Machine-learning estimates, not calculations

At the estimated hybrid DFT (HSE06) level, the Sn_{Hf}-N_{i} complex in baddeleyite-type HfO2 shows a binding energy (positive if they attract) (Fermi level at mid-gap) of 0.22 eV.